Machine-learning estimates, not calculations

According to surrogate HSE06, B in interstitial configuration with charge 0 in silicon has a kinetic barrier to long-range diffusion of 0.77 eV. At the ML-predicted HSE06 level, the In_C-V_Si complex in 4H-SiC (space group P63mc) (remark: shallow levels aren't counted) shows a position of the -2/-3 level above the VBM of 3.03 eV. According to ML-estimated HSE06, Mn on Ge's site next to interstitial H in SiGe, ordered as zinc blende (the real alloy is random) has a binding energy with the Fermi level at mid-gap of 0.81 eV. According to ML-estimated HSE06, a nearest-neighbor pair of a Ni interstitial and substitutional P on the Hf sublattice in polar orthorhombic HfO2 (remark: shallow levels aren't counted) has a transition level for +2/+1 relative to the VBM of 2.85 eV. At the estimated HSE06 level, Ge on Cu's site next to Mg on Cu's site in cuprite Cu2O shows a reaction energy gain for Ge_Cu(0) + Mg_Cu(0) → Ge_Cu–Mg_Cu(0) of 0.68 eV. At the surrogate HSE06 level, N substituting for O and Mg at a site normally held by Sn on neighbouring sites in rutile SnO2 shows a defect-pair binding energy for Mg_Sn(-2) + N_O(0) → Mg_Sn–N_O(-2) of -0.08 eV. According to surrogate HSE06, one Sb atom in place of a host Hf atom immediately neighbouring the C_i defect in hafnon, HfSiO4 has an energy gain upon Sb_Hf(-1) + C_i(-2) → Sb_Hf–C_i(-3) of 0.48 eV. At the surrogate HSE06 level, Fe at an interstitial site as a nearest neighbour of La occupying one Mg site in rock-salt MgO (remark: shallow levels aren't counted) shows a +1/0 level, VBM-referenced of 6.36 eV. At the estimated HSE06 level, substitutional germanium on the boron sublattice next to substitutional nickel on the boron sublattice in c-BN shows a binding energy for all-neutral constituents of 4.58 eV. At the ML-estimated HSE06 level, the F_O–V_O complex, q = +1 in bixbyite Sc2O3 shows a migration barrier of 2.3 eV. According to ML-predicted HSE06, Br on N's site next to Sc on Al's site in wurtzite AlN (space group P63mc) has an energy lowering upon pairing, Br_N(+2) + Sc_Al(0) → Br_N–Sc_Al(+2) of 0.19 eV. At the estimated HSE06 level, the Cu_Zn substitutional defect and N on the Se sublattice on neighbouring sites in sphalerite ZnSe (remark: shallow levels aren't counted) shows a 0/-1 level below the conduction band minimum of 1.9 eV. According to surrogate r2SCAN, Mo migration by the interstitial mechanism in ZrO2 (space group P21/c) (monoclinic, charge +1) has a migration energy of 2.69 eV. According to ML-predicted HSE06, substitutional As on the O site directly beside one Hf atom in place of a host Zr atom in HfZrO4 (space group Pc) (an ordered alloy) has a charge-conserving binding energy for As_O(+7) + Hf_Zr(0) → As_O–Hf_Zr(+7) of 0.32 eV. According to ML-estimated r2SCAN, As_i carrying total charge -1 in Y3Al5O12 (garnet) has a migration barrier of 0.64 eV. At the ML-predicted HSE06 level, Te on O's site next to Ti on Y's site in cubic Y2O3 (space group Ia-3) shows a fixed-charge binding energy for Te_O(0) + Ti_Y(-1) → Te_O–Ti_Y(-1) of 1.26 eV. At the ML-predicted HSE06 level, the Cl_i defect in the first coordination shell of P substituting for O in rutile TiO2 shows a complex binding energy, P_O(+7) + Cl_i(+1) → P_O–Cl_i(+8) of 0.08 eV. According to estimated HSE06, a complex of an extra Cr atom between lattice sites and Al at an interstitial site at nearest-neighbour separation in theta-Al2O3 (space group C2/m) has a binding energy, neutral complex from neutral partners of 2.02 eV. At the ML-HSE06 level, aluminum migration by the interstitial mechanism in InP (space group F-43m) (zinc-blende, charge +1) shows a migration barrier of 1.23 eV. According to ML-HSE06, the Ge_Si-Re_Si pair in α-quartz SiO2 (remark: shallow levels aren't counted) has an energy of the 0/-1 transition above the valence band top of 5.97 eV. According to ML-predicted HSE06, the Co_i-Cr_i pair in wurtzite BeO (space group P63mc) (remark: shallow levels aren't counted) has a location of ε(-3/-5) above the valence band edge of 9.54 eV. According to ML-predicted HSE06, chromium at a germanium site next to a tin atom occupying a germanium site in diamond-cubic Ge (space group Fd-3m) has a binding energy associated with Cr_Ge(0) + Sn_Ge(0) → Cr_Ge–Sn_Ge(0) of 0.01 eV. At the ML-predicted r2SCAN level, O migration by the interstitial mechanism in C (space group Fd-3m) (diamond-cubic, charge -2) shows a diffusion barrier of 2.8 eV. At the surrogate HSE06 level, one H atom in an interstitial position next to one Be atom in place of a host Ga atom in zinc-blende GaAs (space group F-43m) shows a binding energy of the pair in charge state -2 of -0.12 eV. At the estimated HSE06 level, the Hf_Ga substitutional defect immediately neighbouring a single O interstitial in InGaZnO4 (space group P2/m) (an ordered alloy) shows a E_B (neutral) of 0.69 eV. At the surrogate HSE06 level, a complex of an As_Ge substitution and tungsten substituting for germanium in α-quartz GeO2 (space group P3121) shows a binding energy of the complex formed via As_Ge(-1) + W_Ge(0) → As_Ge–W_Ge(-1) of 0.77 eV. According to surrogate HSE06, substitutional Lu on the Si sublattice paired with a missing Si atom in β-Si3N4 (remark: shallow levels aren't counted) has a ε(0/-1) measured down from the conduction band edge of 4.44 eV. According to ML-predicted HSE06, the Sn_Zr-Ta_Si pair in zircon, ZrSiO4 (remark: shallow levels aren't counted) has a location of ε(-1/-2) above the valence band edge of 5.82 eV. According to ML-estimated r2SCAN, Cl(C) diffusing via V(C) in TaC (space group Fm-3m) (rock-salt) has a migration barrier of 3.27 eV. At the ML-predicted HSE06 level, a H interstitial paired with interstitial K in wurtzite GaN shows a binding energy with the Fermi level at the valence band's top of -0.13 eV. According to ML-HSE06, the nearest-neighbour configuration of a single S atom replacing Se and P at a site normally held by Se in bulk 2H-WSe2 (remark: shallow levels aren't counted) has a transition level below conduction band (0/-1) of 1.33 eV. At the surrogate r2SCAN level, interstitial C atoms, q = +2 in Ga2O3 (space group C2/m) (β-phase) shows an activation energy for migration of 1.25 eV.